Estimates for ideal, clean interfaces

Task: estimate the ML-r2SCAN+rVV10 result for P4/mbm V3B2(201) on Pnma LaLuO3(100) (remark: this method failed a lab check: work of separation).
Answer: separation work 2.5 J/m^2

Q: What does ML-r2SCAN+rVV10 give for thulium oxyiodide (001) with a neodymium monoselenide (100) overlayer (remark: this method failed a lab check: work of separation)?
A: The separation work is 0.6 J/m^2.

Q: What does ML-r2SCAN+rVV10 give for P21/m PbTi3O7(001) on Cmc21 K2Se3(110)?
A: The separation work is 0.7 J/m^2.

Q: What does ML-r2SCAN+rVV10 give for P-62m TaN(10-10) on Fm-3m ZrB12(111)?
A: The separation work is 5.2 J/m^2.

Q: What does ML-r2SCAN+rVV10 give for Fm-3m ThN(100) on P63/mmc Lu(10-10)?
A: The separation work is 2.3 J/m^2.

Task: estimate the ML-r2SCAN+rVV10 result for P-3m1 PdTe2(0001) on I4/mmm Sr4As2O(001) (remark: this method failed a lab check: work of separation).
Answer: separation work 0.8 J/m^2

Q: What does ML-r2SCAN+rVV10 give for GeAsSe(001) with a nickel diantimonide (010) overlayer (remark: this method failed a lab check: work of separation)?
A: The separation work is 0.3 J/m^2.

Q: What does ML-r2SCAN+rVV10 give for the Pt$_3$Sn(111)/osmium dioxide (110) interface (remark: this method has passed no lab check, and failed one on pairs that react)?
A: The ideal work of separation (W$_{sep}$) is 2.1 J/m^2.

Q: What does ML-r2SCAN+rVV10 give for cubic carbon(111) with a Cu$_3$Al(100) overlayer (remark: this method failed a lab check: work of separation)?
A: The separation work is 4.5 J/m^2.

Task: estimate the ML-r2SCAN+rVV10 result for the nickel(111)/disilicon dinitride oxide (110) interface (remark: this method failed its lab check).
Answer: ideal work of separation (W$_{sep}$) 2.1 J/m^2

Q: What does ML-r2SCAN+rVV10 give for silver(100) with a hexagonal cobalt(0001) overlayer?
A: The separation work is 2.7 J/m^2.

Q: What does ML-r2SCAN+rVV10 give for scandium monogermanide (001) with a TbMg(110) overlayer?
A: The separation work is 1.9 J/m^2.

Task: estimate the ML-r2SCAN+rVV10 result for Mn$_2$Au(001) with a trichromium silicide (100) overlayer.
Answer: separation work 4.5 J/m^2

Q: What does ML-r2SCAN+rVV10 give for magnesium iodide (0001) with a Zr$_5$Al$_3$C(0001) overlayer (remark: this method failed a lab check: work of separation)?
A: The separation work is 0.5 J/m^2.

Q: What does ML-r2SCAN+rVV10 give for cubic hafnium oxide (111) with a β-MoTe$_2$(001) overlayer (remark: this method failed a lab check: work of separation)?
A: The separation work is 0.4 J/m^2.

Q: What does ML-r2SCAN+rVV10 give for the palladium(001)/yttrium disilicate (110) interface (remark: this method failed a lab check: a work of adhesion's change between two substrates)?
A: The ideal work of separation (W$_{sep}$) is 1.2 J/m^2.